Formula & Space group & System & Functional & Remark & Result \\
\hline
W(110) on top of N-terminated TaN(10$\bar{1}$2) (tungsten carbide structure) & - & - & ML-r2SCAN+rVV10 & this method failed a lab check & work of separation 3.74 J/m^2 \\
orthorhombic MoO$_{3}$(100) deposited on orthorhombic perovskite BaTiO$_{3}$(100) & - & - & ML-r2SCAN+rVV10 with HSE06 band edges & - & valence band discontinuity ΔE$_{v}$ (positive if higher in the film) -1.83 eV \\
cubic PdCu$_{3}$(111) on a hexagonal AlN(11$\bar{2}$0) substrate & - & - & ML-r2SCAN+rVV10 with HSE06 band edges & this method failed a lab check & Schottky barrier height for electrons 3.09 eV \\
Sn4SeS3 & Pmn21 & - & ML-r²SCAN & - & electronic contribution to the dielectric constant from r2SCAN 14.9 \\
RbBa$_{2}$ReN$_{4}$ & P2$_{1}$ & - & ML-r²SCAN & - & static ε$_{r}$ 11.9 \\
(01$\bar{1}$2)-oriented Bi$_{6}$SeO$_{12}$ surface & R$\bar{3}$ & from the bulk band edges & ML-HSE06 & - & ionization energy 5.90 eV \\
Ni2Ga3Sb & R3m & - & ML-r²SCAN & - & electron-phonon resistivity at 300 K 12.1 μΩ cm \\
(011)-oriented TaVF$_{6}$ surface & P$\bar{1}$ & from the bulk band edges & ML-r2SCAN+U & - & ionization energy 4.56 eV \\
(100)-oriented YZr$_{3}$N$_{4}$ surface & I4/mmm & - & ML-r²SCAN & - & E$_{ads}$ of CH$_{3}$ (r2SCAN) 0.12 eV \\
hexagonal WS$_{2}$(0001) deposited on orthorhombic SrV$_{2}$O$_{6}$(001) & - & - & ML-r2SCAN+rVV10 with HSE06 band edges & - & valence band discontinuity ΔE$_{v}$ (positive if higher in the film) 2.72 eV \\
W & Pm$\bar{3}$n & dilute solid solution of silicon & ML-r²SCAN & - & impurity solution energy relative to its pure element 0.19 eV \\
(010)-oriented MgTaSi surface & Fmmm & - & ML-r²SCAN & - & surface formation energy 1.47 J/m^2 \\